Estimates, from a fitted model

Columns: ML-estimated Debye temperature Θ_D [K]; ML-estimated melting temperature [kelvins]; ML-estimated formation enthalpy [eV atom⁻¹]; ML-estimated compression modulus [GPa]; ML-estimated highest phonon frequency [cm⁻¹]
Sr5Ag3 | 160 852 -0.21 23.7 130
MgRe2 | 310 2231 0.05 208 331
CaPdGe3 | 260 1125 -0.54 81 234
La0.4Eu0.6Pt3 | 230 2071 -0.82 166 198
ordered RhGe0.5Si0.5 | 350 1607 -0.70 184 399
Ca2MgAs2 | 330 1597 -1.19 46.6 293
AlV4N3 | 670 2225 -1.06 232 612
Na2.85Li0.15AuS2 | 210 974 -1.01 27.9 396